Formula & Method & Remark & Result \\
\hline
amorphous Hf67Te23Mo10 oxide & ML-r2SCAN+rVV10 & a learned potential made the glass & elastic modulus (E) 100 GPa \\
a-Zn0.68W0.22Ge0.1O1.54 & ML-r2SCAN+rVV10 & a learned potential made the glass & formation energy per atom -1.83 eV per atom \\